Learned estimates of DFT results for known or invented materials (not first-principles results):

ML-r²SCAN predicts that GdNi9In2 [P4/mbm] has a resistivity–mean free path product (ρλ) of 14.1 ×10⁻¹⁶ Ω m².
ML-r²SCAN predicts that intermetallic Ca6MgIn3 [P2_1/m, #11] has a resistivity–mean free path product (ρλ) of 54.4 ×10⁻¹⁶ Ω m².
ML-r²SCAN predicts that intermetallic V4CuAl3 [C2/m, #12] has a resistivity–mean free path product (ρλ) of 19.8 ×10⁻¹⁶ Ω m².
ML-r²SCAN predicts that intermetallic Ce3Mo2Au [P4/mmm, #123] has a resistivity–mean free path product (ρλ) of 13.5 ×10⁻¹⁶ Ω m².
ML-r²SCAN gives intermetallic Ba2Ca2Al3 [C2/m, #12] a resistivity–mean free path product (ρλ) of 33.6 ×10⁻¹⁶ Ω m².
ML-r2SCAN+rVV10 predicts that the sodium europium sulfide NaEuS2 [R-3m, #166] has a resistivity–mean free path product (ρλ) of 55.6 ×10⁻¹⁶ Ω m².
ML-r²SCAN gives intermetallic BaRhIn [P2_1/c, #14] a resistivity–mean free path product (ρλ) of 34.7 ×10⁻¹⁶ Ω m².
ML-r²SCAN gives RuIr2Zn9 [P63/mmc] a resistivity–mean free path product (ρλ) of 16.1 ×10⁻¹⁶ Ω m².
ML-r²SCAN gives intermetallic YbPtGa [Pnma, #62] a resistivity–mean free path product (ρλ) of 15.5 ×10⁻¹⁶ Ω m².
ML-r²SCAN predicts that Sr6Sc5Mg [Immm] has a resistivity–mean free path product (ρλ) of 43.6 ×10⁻¹⁶ Ω m².
ML-r²SCAN gives intermetallic Rh12NiPt3 [P4/mmm, #123] a resistivity–mean free path product (ρλ) of 5.45 ×10⁻¹⁶ Ω m².
ML-r²SCAN gives the niobium nickel boride NbNi4B2 [Cmmm, #65] a resistivity–mean free path product (ρλ) of 8.0 ×10⁻¹⁶ Ω m².
ML-r²SCAN gives the calcium rubidium platinum silicide Ca2RbPt3Si4 [Pmmm, #47] a resistivity–mean free path product (ρλ) of 20.0 ×10⁻¹⁶ Ω m².
ML-r²SCAN predicts that the zirconium nickel boride ZrNi4B4 [P4_2/nmc, #137] has a resistivity–mean free path product (ρλ) of 11.7 ×10⁻¹⁶ Ω m².
ML-r²SCAN predicts that Cu15Te6Se4Br5 [P2_1, #4] has a resistivity–mean free path product (ρλ) of 43.4 ×10⁻¹⁶ Ω m².
ML-r²SCAN predicts that intermetallic BaPtSn2Al [I4mm, #107] has a resistivity–mean free path product (ρλ) of 20.3 ×10⁻¹⁶ Ω m².